# Values estimated by a neural network for materials that may not exist

We ran ML-DFT-r2SCAN on tetragonal Pd4Au3Sn (space group I4/mmm) and found that its interband ε_2 at 0.5 eV is 55.
We ran ML-DFT-r2SCAN on tetragonal CuMgHfF6 (space group P42nm) and found that its vibrational free energy at 100 K is 44.2 meV/atom.
We ran ML-DFT-r2SCAN on orthorhombic Nb2AlSn3B9C3 (space group Cmc21) and found that its estimated E_gap with SO coupling is 0.01 eV.
We ran ML-r²SCAN+rVV10 on hexagonal Ru(0001) on 6H SiC(0001)B and found that its shortest interatomic distance across the interface is 2.16 Å.